According to ML-r²SCAN, tetragonal La15Co20Sn12Te8 (lanthanum cobalt tin telluride) (space group P4/mmm) has a K0 of 67 GPa.
At the ML-r²SCAN level, monoclinic FeAsP(001) surface (space group P2/m) shows a specific surface energy of 1.5 J/m².
At the ML-PBEsol level, the (100) surface of BaBe2Si2O7 (space group Pnma) shows a specific surface energy of 0.9 J/m².
At the ML-r²SCAN+rVV10 level, melt-quenched amorphous 68SiO2·32CaO (remark: a learned potential made the glass) shows an E_form of -3.1 eV/atom.
At the ML-r²SCAN level, the (101) surface of Pu2FeSn (space group I4/mmm) shows an electron work function of 3.1 eV.
According to ML-r²SCAN, Ga and Ca on each other's sites in orthorhombic Ca5Ga6O14 (calcium gallium oxide) (space group Cmc21) (charge: 0) has a close anti-site pair energy of 2.0 eV.
According to ML-r²SCAN, cubic IrMnRuSi (iridium manganese ruthenium silicide) (space group F-43m) has a free-carrier plasma frequency of 3.5 eV.
According to ML-r²SCAN, the amorphous SiO2/HfO2 interface modified by an oxide layer of 75 at.% Tl and 25 at.% Mg on a cation basis (remark: a learned potential made the glass; this method failed a lab check; the HfO2 is largely crystalline) has a threshold voltage shift of -1.05 V.
According to ML-r²SCAN+rVV10, the PdBi2–1L MoSSe (S side down) interface has an unrelaxed separation energy per unit area of 0.4 J/m².
At the ML-r²SCAN level, orthorhombic HfZr2N (hafnium zirconium nitride) (space group Cmmm) shows an orientation-averaged linear expansion coefficient α(300 K) of 6 ppm/K.
At the ML-r²SCAN+rVV10 level, rhombohedral MgZnSi2O6 (space group R3) (temperature: 300) shows an average LTC at room temperature excluding isotope scattering, from r2SCAN Boltzmann transport calculations of 12 W/m·K.
According to ML-r²SCAN+rVV10 with HSE06 band edges, a Mg-on-In substitution in triclinic ZnIn2Se2S2 (space group P1) (remark: further charges may be stable) has a trap level Et − Ev (0/-) of 0.4 eV.
According to ML-r²SCAN, orthorhombic Ba-Ni-Ru-Mg compound Ba2NiRuMg4(031) surface (space group Amm2) has an electron work function of 2.8 eV.
At the ML-r²SCAN+rVV10 level, a (11-20)-oriented surface of trigonal RbGa3Te5 (rubidium gallium telluride) (space group P3m1) shows a specific surface energy of 0.4 J/m².
At the ML model of a dielectric-dependent hybrid+SOC level, β-Al0.75Ga1.25O3/β-Al0.25In0.5Ga1.25O3 on β-AlIn0.25Ga0.75O3(001) (remark: this method failed a lab check) shows a ΔEc (β-Al0.25In0.5Ga1.25O3 relative to β-Al0.75Ga1.25O3) of -0.9 eV.
According to ML-HSE06, orthorhombic KCe2S6 (potassium cerium sulfide) (space group Immm) has a predicted band gap of 0.0 eV.